formula & symmetry & system & theory & remark & result \\
\hline
AlSb(110) covered by TiH$_{2}$ & - & - & ML-r2SCAN with HSE06 band edges & this method failed a lab check & φ$_{Bn}$ 0.78 eV \\
AgCd$_{2}$InSe$_{4}$ & I-42m & terbium substituting for cadmium, in the growth that favours it most & ML-r2SCAN+rVV10 with HSE06 band edges & further charges may be stable & formation energy (E$_{F}$ = E$_{g}$/2) 1.00 eV \\
In0.6875Ga0.3125As0.625Sb0.375/GaAs0.1875Sb0.8125 on Al0.0625Ga0.9375Sb(001) & - & - & ML-HSE06+SOC & this method failed a lab check & VBO (In$_{0.6875}$Ga$_{0.3125}$As$_{0.625}$Sb$_{0.375}$ relative to GaAs$_{0.1875}$Sb$_{0.8125}$) -0.23 eV \\
α-cristobalite-structured SiO$_{2}$(001)/Cu(001) interface & - & - & ML-r2SCAN+rVV10 with HSE06 band edges & - & φ$_{Bn}$ 3.37 eV \\
CaLa$_{7}$Bi$_{7}$TeO$_{32}$ & P1 & - & ML-r²SCAN & - & ε$_{s}$ 20.1 \\
glassy Ge$_{0.3}$Sb$_{0.07}$Te$_{0.3}$Se$_{0.33}$ & - & - & ML-r2SCAN with HSE06's shift & a learned potential made the glass; this method failed a lab check & estimated optical band gap E$_{g}$ from the Tauc plot 0.86 eV \\
LaCeO2N & Pnma & - & ML-r²SCAN & - & ε$_{inf}$ 6.53 \\
sinoite (Si$_{2}$ON$_{2}$) & - & (100)-oriented surface, from the bulk band edges & ML-HSE06 & - & E$_{vac}$ − E$_{VBM}$ 10.30 eV \\
Ca$_{2}$SnC$_{6}$O$_{6}$N$_{6}$ & R-3 & - & ML-r²SCAN & without LO-TO splitting & maximum zone-center phonon frequency (no LO-TO splitting) 1704 cm⁻¹ \\
Li5Y3Er2Zn10S20 & P-3m1 & - & ML-r2SCAN+rVV10 & without LO-TO splitting & maximum zone-center phonon frequency (no LO-TO splitting) 454 cm⁻¹ \\
C17H22O5S & P1 & H vacancy & ML-HSE06 & further charges may be stable & (0/+) defect level above the top of the valence band 0.71 eV \\
Ca$_{18}$Mn$_{2}$NiIr$_{2}$Pd & Fmm2 & - & ML-r²SCAN & - & bulk modulus K 26.6 GPa \\
Ti-ended CaTiO$_{3}$(010)/Rh(111) interface & - & - & ML-r2SCAN+rVV10 & this method failed a lab check & work of separation W$_{sep}$ 1.66 J/m² \\
AuSn(0001) (P6$_{3}$/mmc) grown on LiAlGe(110) (F-43m) & - & - & ML-r2SCAN+rVV10 & this method failed a lab check & work of separation W$_{sep}$ 1.60 J/m² \\
ZnSe/SiGe (Ge fraction 0.6875) interface (substrate: Ge(110)) & - & - & ML-HSE06+SOC & this method failed a lab check & CBO (Si$_{0.3125}$Ge$_{0.6875}$ relative to ZnSe) -0.06 eV \\
H-terminated diamond(111) covered by NbPt$_{2}$ & - & - & ML-r2SCAN with HSE06 band edges & this method failed a lab check & φ$_{Bn}$ 4.70 eV \\